# Predictions of a model fitted to DFT for real and hypothetical materials (not calculations)

Compound	Space group	Method	Predicted gap slope with log volume [eV]
Rb2Th9Zr3Ta4O35	P-1	ML-r²SCAN	0.30